Compound & Space group & System & Functional & Remark & Result \\
\hline
Y5Mn3Ag5Pt2Se20 & Ibam & - & ML-r2SCAN+rVV10 & - & states at Fermi level with spin-orbit coupling 0.257 per eV per atom \\
Sc$_{2}$Pt$_{3}$AgGe$_{4}$ & No. 115 & - & ML-r2SCAN & - & absorption of a small sphere in water (700 to 1350 nm) 6.74 μm²/μm³ \\
Rb3Sc3HfS8 & R-3m & - & ML-r2SCAN shifted to the HSE06 gap & - & refractive index at 589 nm (across c) 2.53 \\
Ti$_{8}$Mn$_{3}$FePd$_{9}$W$_{3}$ & No. 129 & - & ML-r2SCAN & - & elastic constant (C11) 262 GPa \\
Sr6Li2Zn3Ge6Se18O5 & P1 & - & ML-r2SCAN & - & largest clamped film e31f 0.264 C/m² \\
Cl$_{2}$S$_{2}$O$_{3}$F$_{4}$ & No. 43 & - & ML-r2SCAN+rVV10 shifted to the HSE06 gap & - & onset of direct absorption at 1 per μm 6.35 eV \\
BaSrRu2S8 & P1 & - & ML-r2SCAN & - & log moment slope with log volume 1.07 \\
RbNaCaCdF$_{6}$ & No. 1 & - & ML-r2SCAN & - & r2SCAN gap without the coupling 5.38 eV \\
Ti$_{6}$IrZn & No. 166 & - & ML-r2SCAN & - & absorption of a small sphere in water (400 to 700 nm) 14.1 μm²/μm³ \\
Sr$_{6}$Sn$_{2}$NCl & No. 225 & - & ML-r2SCAN+rVV10 shifted to the HSE06 gap & - & predicted onset above band gap 0.024 eV \\
Cs$_{3}$SbO$_{3}$ & No. 198 & T/K = 300 & ML-r2SCAN & - & lattice thermal diffusivity 0.46 mm²/s \\
La$_{4}$Pd & No. 64 & - & ML-r2SCAN+rVV10 & - & sunlight absorbed by an opaque piece 33.9 % \\
Ba2GeBr6 & P21/c & - & ML-r2SCAN+rVV10 & - & density 4.63 g/cm³ \\
Co$_{4}$Ni$_{15}$Sn & No. 123 & - & ML-r2SCAN & - & spin polarisation at Fermi level -71 % \\
C$_{22}$H$_{28}$Cl$_{2}$La$_{4}$O$_{2}$PdS$_{2}$ & No. 2 & - & ML-r2SCAN+rVV10 shifted to the HSE06 gap & - & refractive index at 589 nm 1.97 \\
orthorhombic lithium aluminum selenide (LiAlSe2) & Pmc2_1, No. 26 & - & ML-r2SCAN+rVV10 & - & volume 22.8 Å³/atom \\
La$_{2}$Rh$_{4}$InGe$_{3}$ & No. 115 & - & ML-r2SCAN & - & width of hyperbolic range 0.000 eV \\
Mg$_{2}$SnSiP$_{4}$ & No. 82 & C$_{\mathrm{P}}$ & ML-r2SCAN with HSE06 band edges & further charges may be stable & transition level below conduction band (0/-1) 1.99 eV \\
Bi$_{2}$SnO$_{5}$ & No. 62 & - & ML-r2SCAN+SOC & - & valence spin splitting 0.00 meV \\
Cr18In3Ga5B5 & Pmma & - & ML-r2SCAN & - & elastic constant (C33) 223 GPa \\
BaSrSeO & No. 160 & - & ML-r2SCAN+rVV10 & - & hole mass (in the ab plane) 1.22 m_e \\
K$_{3}$CaAcSiPo$_{5}$ & No. 1 & T/K = 300 & ML-r2SCAN+rVV10 & - & lattice thermal conductivity 0.60 W/(m K) \\
K$_{3}$IF$_{2}$ & No. 164 & - & ML-r2SCAN+rVV10 & - & electron mass (in the ab plane) 0.49 m_e \\
monoclinic zinc metaborate (ZnB2O4) & C2/c, No. 15 & - & ML-r2SCAN shifted to the HSE06 gap & - & onset of direct absorption at 10 per μm 7.95 eV \\
Th$_{2}$RhPd$_{3}$Sb$_{4}$ & No. 115 & - & ML-r2SCAN & - & resistivity times mean free path 24.8 ×10⁻¹⁶ Ω m² \\
SrAg2GaGe & Imm2 & - & ML-r2SCAN & - & absorption of a small sphere in water (700 to 1350 nm) 7.75 μm²/μm³ \\
Ga$_{16}$Co$_{4}$CuIr & No. 12 & - & ML-r2SCAN & - & permittivity at 633 nm (ε1) 8.0 \\
monoclinic Ca4SiNS2 & P2/m & - & ML-r2SCAN+rVV10 & - & states at Fermi level 0.170 per eV per atom \\
La$_{2}$Ru$_{2}$Ge$_{3}$ & No. 63 & - & ML-r2SCAN & - & interband ε2 (5 eV) 9.9 \\
Mn6CoNiF16 & P-1 & at 300 K & ML-r2SCAN+U & - & frequency below which heat is carried (50%) 63.8 cm-1 \\
amorphous Na45Sn35Zn11Si9 oxide & - & - & ML-r2SCAN with HSE06's shift & a learned potential made the glass; this method failed a lab check & refractive index at 633 nm 1.827 \\
aluminum arsenide/Ga$_{0.8125}$Al$_{0.1875}$P heterojunction, pseudomorphic on GaAs(001) & - & - & ML-HSE06+SOC & - & predicted first layer's gap 1.98 eV \\